The numbers that follow are not calculations or measurements: all are machine-learned estimates of what the specified method would give. Some random noise has been added.

The ML-predicted HSE06 functional places the pair binding energy (neutral charge states, negative if unbound) for tetragonal SrTiO3 containing Zr at a site normally held by Sr and the Pd_i defect as nearest neighbours at 2.1 eV.
With exchange and correlation described by ML-predicted HSE06, the neutral complex binding energy for the P_O substitutional defect directly beside an interstitial Nb atom in rock-salt MgO is about 6.61 eV.
Within the ML-predicted HSE06 approximation, the neutral-pair binding energy (positive when the pair is more stable than its separate neutral parts) for the Ag interstitial and the Hf interstitial in adjacent positions in the zinc-blende ZnS lattice takes the value about 0.9 eV.
Here the defect-pair binding energy (all species neutral, positive for attraction) for substitutional Ag on the In site and S at a site normally held by As on neighbouring sites in InGaAs2 (P-4m2) is given by ML-predicted HSE06 as about 1.0 eV.
Entry for the Fe adatom and a single N atom replacing S in adjacent positions in the monolayer MoS2 lattice: ML-predicted HSE06 defect binding energy (pair and separate parts all uncharged, positive means bound) = about 2.8 eV.
Here the defect-pair binding energy (all species neutral, positive for attraction) for Pt at a site normally held by Ga immediately neighbouring the V_Ga defect in GaP is given by ML-predicted HSE06 as about 0.2 eV.
Going by ML-predicted HSE06, the pair stabilization energy (energy saved by combining two neutral defects into a neutral complex) for a pair of adjacent defects in GaP (F-43m) comprising B at an interstitial site and an interstitial Au atom should be 2.1 eV.
Note that the ML-predicted HSE06 pair binding energy for the nearest-neighbour pair of the H_i defect and an interstitial Sc atom in wurtzite BeO (remark: all defects neutral) is about 0.88 eV.
